Surrogate-model predictions

At the surrogate r2SCAN+rVV10 level, P63/mmc Ti3Al(0001) on I4/mmm CaO2(001) (remark: this method failed a lab check: work of separation) shows an interface separation energy of 8.9 J m-2.
At the surrogate r2SCAN+rVV10 level, BaPd (111) (Cmcm)/Ta3N5 (001) (Cmcm) (remark: this method failed a lab check: work of separation) shows an interface separation energy of 2 J m-2.
At the surrogate r2SCAN+rVV10 level, Fm-3m GeTe(111) on Pm-3m BaZrO3(100) shows an interface separation energy of 0.7 J m-2.
At the surrogate r2SCAN+rVV10 level, PrPt2 (110) (Fd-3m)/NaLuS2 (10-14) (R-3m) (remark: this method failed a lab check: work of separation) shows an interface separation energy of 1.2 J m-2.
According to surrogate r2SCAN+rVV10, LaCd (100) (Pm-3m)/GaF3 (01-12) (R-3c) (remark: this method failed a lab check: work of separation) has an interface separation energy of 2.8 J m-2.
At the surrogate r2SCAN+rVV10 level, BaNb4O6 (001) (P4/mmm)/SrZrO3 (010) (Pnma) (remark: this method failed a lab check: work of separation) shows an interface separation energy of 2.5 J m-2.
According to surrogate r2SCAN+rVV10, Fm-3m LaTe(100) on Pm-3m NbRh3(111) has an interface separation energy of 2.6 J m-2.
According to surrogate r2SCAN+rVV10, Cmcm FeAl6(001) on I4/mmm Bi2O2Se(101) (remark: this method failed a lab check: work of separation) has an interface separation energy of 1.7 J m-2.
At the surrogate r2SCAN+rVV10 level, Co (111) (Fm-3m)/MoSi2 (001) (I4/mmm) shows an interface separation energy of 4 J m-2.
According to surrogate r2SCAN+rVV10, MoSi2 (110) (I4/mmm)/YOF (01-12) (R-3m) (remark: this method failed a lab check: work of separation) has an interface separation energy of 1 J m-2.
At the surrogate r2SCAN+rVV10 level, Fm-3m Cu(111) on P-3m1 Ni2In3(0001) shows an interface separation energy of 2.3 J m-2.
According to surrogate r2SCAN+rVV10, Ni2Ge (001) (Pnma)/CuGaS2 (101) (I-42d) (remark: this method failed a lab check: work of separation) has an interface separation energy of 1.9 J m-2.
At the surrogate r2SCAN+rVV10 level, P63/mmc Ti2GaN(0001) on Pnma YAlO3(110) (remark: this method failed a lab check: work of separation) shows an interface separation energy of 2.3 J m-2.
At the surrogate r2SCAN+rVV10 level, Fm-3m ZrC(100) on P21/m Zn3Mo2O9(001) (remark: this method failed a lab check: work of separation) shows an interface separation energy of 1.7 J m-2.
According to surrogate r2SCAN+rVV10, Re (0001) in contact with Sn-terminated Zr2SnC (0001) (211 MAX type) (remark: this method has passed no lab check, and failed one on pairs that react) has a work of interfacial separation per unit area of 3.5 J m-2.
According to surrogate r2SCAN+rVV10, ThGe (100) (Fm-3m)/NiBr2 (0001) (R-3m) (remark: this method failed a lab check: work of separation) has an interface separation energy of 0.4 J m-2.
At the surrogate r2SCAN+rVV10 level, Cd (10-11) (P6_3/mmc)/Nb3Ge (111) (Pm-3n) shows an interface separation energy of 2.6 J m-2.
According to surrogate r2SCAN+rVV10, Li2Te (111) (Fm-3m)/NaF (100) (Fm-3m) has an interface separation energy of 0.4 J m-2.
According to surrogate r2SCAN+rVV10, Pm-3m HoTl(110) on P-43m Cu3VS4(100) (remark: this method failed a lab check: work of separation) has an interface separation energy of 1.8 J m-2.
At the surrogate r2SCAN+rVV10 level, Pm-3m ThTe(110) on C2221 Y3TaO7(100) (remark: this method failed a lab check: work of separation) shows an interface separation energy of 1.5 J m-2.
At the surrogate r2SCAN+rVV10 level, Pm-3m ZrRh3(100) on P42/mnm MgF2(100) (remark: this method failed a lab check: work of separation) shows an interface separation energy of 0.8 J m-2.
At the surrogate r2SCAN+rVV10 level, TiGa3 (112) (I4/mmm)/Ru2Si (001) (Pnma) shows an interface separation energy of 3.7 J m-2.
According to surrogate r2SCAN+rVV10, Ti9Se2 (010) (Pbam)/YGe (111) (Cmcm) has an interface separation energy of 1.8 J m-2.
According to surrogate r2SCAN+rVV10, ZrCoBi (110) (F-43m)/ZnRh2O4 (110) (Fd-3m) has an interface separation energy of 3.5 J m-2.